Machine-learning estimates, not calculations

formula	method	remark	result
gallium(010)/molybdenum diboride (01−12) interface	ML-r2SCAN+rVV10	this method has passed no lab check, and failed one on pairs that react	work of interfacial separation per unit area 2.7 J m⁻²
P63/mmc erbium(10-10)/P4/nmm tin monoxide (001) interface	ML-r2SCAN+rVV10	this method failed a lab check: work of separation	interface separation energy 1.48 J m⁻²
Cmcm Pd3Te2(021)/P42/nmc hafnium oxide (001) interface	ML-r2SCAN+rVV10	this method failed a lab check: work of separation	interface separation energy 0.38 J m⁻²
Fd-3m SrPd2(100)/Cmc21 Bi2GeO5(100) interface	ML-r2SCAN+rVV10	this method failed a lab check: work of separation	interface separation energy 1.65 J m⁻²